Crystal & Space group & Functional & Result \\
\hline
Ag₅Ga₃ & Pbam, No. 55 & ML-DFT (r2SCAN) & elastic constant (C33) 127 GPa \\
NbPdB & Cmcm, No. 63 & ML-DFT (r2SCAN) & transverse sound speed 3.58 km/s \\